Surrogate-model predictions

Zr on In's site next to interstitial C in zinc-blende InP (F-43m) was studied in ML-predicted HSE, where its complex binding energy for Zr_In⁺ + Cᵢ⁰ → (Zr_In–Cᵢ)⁺ (> 0 is attractive) equals 0.46 eV. A defect pair of substitutional Mn on the Hf site and a Hf vacancy in monoclinic HfO₂ was studied in surrogate HSE, where its complex binding energy for Mn_Hf³⁻ + V_Hf⁴⁻ → (Mn_Hf–V_Hf)⁷⁻ (> 0 is attractive) equals -2.03 eV. A defect pair of substitutional Re on the Ga site and a N self-interstitial in hexagonal GaN was studied in ML-predicted HSE, where its complex binding energy for Fermi level in the middle of the gap (> 0 is attractive) equals 1.41 eV. Within estimated HSE, a defect pair of substitutional Na on the Si site and substitutional Zn on the Si site in quartz (SiO₂) (P3₂21, trigonal) is found to have a complex binding energy for Na_Si⁻ + Zn_Si⁻ → (Na_Si–Zn_Si)²⁻ (> 0 is attractive) of 1.23 eV. Within ML-HSE, La on Zr's site next to interstitial Li in monoclinic ZrO2 (P21/c) is found to have a complex binding energy for neutral defects (> 0 is attractive) of 4.67 eV. Au migration by the vacancy mechanism in SiC (F-43m) (3C, on Si's site, paired with a vacancy of Si, charge +1) was studied in ML-estimated r²SCAN, where its migration barrier equals 4.44 eV. A defect pair of substitutional Mo on the La site and Ni in an interstitial position in hexagonal La₂O₃ (P3̄m1, trigonal) was studied in ML-estimated HSE, where its complex binding energy for Mo_La²⁻ + Niᵢ⁰ → (Mo_La–Niᵢ)²⁻ (> 0 is attractive) equals 1.15 eV. Ga migration by the interstitial mechanism in GeO2 (P42/mnm) (rutile, charge +3) was studied in surrogate HSE, where its migration barrier equals 0.28 eV. Within ML-predicted HSE, a defect pair of substitutional Ag and substitutional As in diamond cubic Si (Fd3̄m, cubic) (remark: shallow levels aren't counted) is found to have an acceptor ionization energy (0/-) of 0.83 eV. Within ML-estimated HSE, Cl on O's site next to Se on O's site in beta-Ga2O3 (C2/m) is found to have a complex binding energy for Cl_O⁺ + Se_O⁰ → (Cl_O–Se_O)⁺ (> 0 is attractive) of 0.04 eV. Fe on Al's site next to interstitial Li in α-Al2O3 (R-3c) was studied in ML-estimated HSE, where its complex binding energy for Fe_Al²⁺ + Liᵢ⁺ → (Fe_Al–Liᵢ)³⁺ (> 0 is attractive) equals -0.79 eV. A defect pair of substitutional Ga and O in an interstitial position in diamond-cubic Ge was studied in estimated HSE, where its complex binding energy for Fermi level at the valence band maximum (> 0 is attractive) equals 0.12 eV.